{"compound": "hexagonal GaSn3Zr5", "space_group": "P6_3/mcm, No. 193", "system": "neutral Sn monovacancy, Sn-rich", "method": "ML-DFT-r2SCAN", "unrelaxed formation energy [eV]": 4.03}
{"compound": "monoclinic In5Ti3", "space_group": "P2_1/m, No. 11", "system": "neutral In monovacancy, In-rich", "method": "ML-DFT-r2SCAN", "unrelaxed formation energy [eV]": 1.58}
{"compound": "cubic Ga3N4Y", "space_group": "P-43m, No. 215", "system": "neutral N monovacancy, N-rich", "method": "ML-DFT-r2SCAN", "unrelaxed formation energy [eV]": 2.93}
{"compound": "ScTiN2", "space_group": "P4/mmm", "system": "neutral Ti vacancy, Ti-rich", "method": "ML-DFT-r2SCAN", "unrelaxed formation energy [eV]": 5.3}
{"compound": "Ba3Pr3Ga3O13", "space_group": "C2", "system": "neutral O vacancy, O-rich", "method": "ML-DFT-r2SCAN", "unrelaxed formation energy [eV]": 1.62}
{"compound": "Si20H20F6O4PS12", "space_group": "P-1", "system": "neutral O vacancy, O-rich", "method": "ML-r2SCAN+rVV10", "unrelaxed formation energy [eV]": 5.2}
{"compound": "Ba2Hf15O32", "space_group": "R-3", "system": "neutral Ba vacancy, Ba-rich", "method": "ML-DFT-r2SCAN", "unrelaxed formation energy [eV]": 9.8}
{"compound": "rhombohedral Ba2Ru4Ta2Zn5", "space_group": "R3, No. 146", "system": "neutral Ru monovacancy, Ru-rich", "method": "ML-DFT-r2SCAN", "unrelaxed formation energy [eV]": 1.66}